Machine-learning estimates, not calculations

- cassiterite (tin dioxide), Se substituting for O paired with Ti substituting for Sn (SeO–TiSn): surrogate HSE06 hybrid DFT (remark: shallow levels aren't counted) charge-state transition level (5+/4+) referenced to the VBM 0.1 eV